ML-r²SCAN gives Th₈Fe₄Co₅Ru₁₀Au₃ (space group No. 123) a reflectance (450 nm) of 54.5 %.